Output of a DFT surrogate for possibly hypothetical materials (not simulated directly):

When a Fm-3m PbSe(100)/P63/mmc AuSn(10-10) junction is calculated with ML-r2SCAN+rVV10 (remark: this method failed a lab check), the separation work is 0.66 J/m². When the (131) La2MnTaN5 surface (space group #36) is calculated with ML-r²SCAN, the H adsorption energy (r2SCAN) is -1.00 eV. When Si-La-O-N glass (cation ratio Si:La = 88:12, N/(N+O) = 0.79) is calculated with ML-r2SCAN+rVV10 (remark: a learned potential made the glass), the modulus of elasticity in tension is 185 GPa. When amorphous Y0.8Sc0.2O1.5 on 4H-SiC is calculated with ML-r2SCAN with hybrid band edges (remark: a learned potential made the glass; this method failed a lab check), the conduction-band offset (Y0.8Sc0.2O1.5 minus 4H-SiC) is 0.05 eV.